# Values estimated by a neural network

KBaUO4 (I4mm) by ML-r²SCAN+U => hole DOS mass m_dh 35.1 mₑ
rhombohedral Eu2BAs2Br (#166) by ML-r²SCAN => hole DOS mass m_dh 13.1 mₑ
CsAgYBr5 (P-1) by ML-r²SCAN+rVV10 => hole DOS mass m_dh 4.1 mₑ
orthorhombic KTaMoSe4 (#25) by ML-r²SCAN+rVV10 => hole DOS mass m_dh 1.74 mₑ
orthorhombic LaGeTeCl5 (#62) by ML-r²SCAN+rVV10 => hole DOS mass m_dh 3.82 mₑ
triclinic Si16S31 (#1) by ML-r²SCAN+rVV10 => hole DOS mass m_dh 5.8 mₑ
KNaLi6V8O24 (P21/c) by ML-r²SCAN => hole DOS mass m_dh 11.5 mₑ
cubic LiSbF6 (#225) by ML-r²SCAN => hole DOS mass m_dh 20.4 mₑ
Cs2SeI4 (I4/mmm) by ML-r²SCAN+rVV10 => hole DOS mass m_dh 10.3 mₑ
tetragonal Sr2Mg3S5 (#139) by ML-r²SCAN+rVV10 => hole DOS mass m_dh 1.80 mₑ
tetragonal CsZn2GaSe4 (#121) by ML-r²SCAN+rVV10 => hole DOS mass m_dh 2.10 mₑ
monoclinic C6H16Br2PbP2 (#15) by ML-r²SCAN+rVV10 => hole DOS mass m_dh 2.21 mₑ
C8H20N4Ge2S2 (P21) by ML-r²SCAN+rVV10 => hole DOS mass m_dh 6.3 mₑ
monoclinic K2Li2US4 (#12) by ML-r²SCAN => hole DOS mass m_dh 8.5 mₑ
monoclinic ZnSiO2(OH)2 (#5) by ML-r²SCAN => hole DOS mass m_dh 8.0 mₑ
monoclinic C7H5N3O (#14) by ML-r²SCAN+rVV10 => hole DOS mass m_dh 7.3 mₑ
monoclinic Pb4SCl6 (#8) by ML-r²SCAN+rVV10 => hole DOS mass m_dh 3.33 mₑ
CsIrCl4 (C2/m) by ML-r²SCAN+rVV10 => hole DOS mass m_dh 5.8 mₑ
orthorhombic Rb5AuO2I2 (#55) by ML-r²SCAN+rVV10 => hole DOS mass m_dh 10.5 mₑ
cubic SrCaZrSnO6 (#216) by ML-r²SCAN => hole DOS mass m_dh 5.5 mₑ
monoclinic Ba2CuTeO6 (#12) by ML-r²SCAN => hole DOS mass m_dh 5.5 mₑ
cubic Ca4Sb6O19 (#197) by ML-r²SCAN => hole DOS mass m_dh 10.7 mₑ
tetragonal Rb3Mn2F7 (#139) by ML-r²SCAN+U => hole DOS mass m_dh 28.0 mₑ
tetragonal Li6TbV2BiO11 (#119) by ML-r²SCAN => hole DOS mass m_dh 3.51 mₑ
Cs2BiF6 (P-3m1) by ML-r²SCAN => hole DOS mass m_dh 12.2 mₑ
monoclinic S13H15Cl3O2 (#11) by ML-r²SCAN+rVV10 => hole DOS mass m_dh 7.4 mₑ
trigonal Zn2Pt(NH3)2(CN)6 (#164) by ML-r²SCAN+rVV10 => hole DOS mass m_dh 9.1 mₑ
Y4AlTiO8N (P21/c) by ML-r²SCAN => hole DOS mass m_dh 7.3 mₑ
triclinic C8H19N2O2PS2 (#2) by ML-r²SCAN+rVV10 => hole DOS mass m_dh 10.7 mₑ
Rb2Cr4O13 (Pc) by ML-r²SCAN => hole DOS mass m_dh 16.9 mₑ
Bi2Mg3Te6 (R-3m) by ML-r²SCAN+rVV10 => hole DOS mass m_dh 0.91 mₑ
monoclinic Sc4HfO4Se4 (#12) by ML-r²SCAN => hole DOS mass m_dh 0.95 mₑ